Machine-learning estimates, not calculations

| compound | case | theory | binding energy E_b (energy released on pairing) for (Va(O)-vanadium(i))^{3+} formed from Va(O)^{2+} + vanadium(i)^{+} [eV] |
|---|---|---|---|
| rhombohedral LaAlO3 | defect pair of vanadium at an interstitial site and a vacant oxygen site | ML-HSE06 hybrid DFT | 0.62 |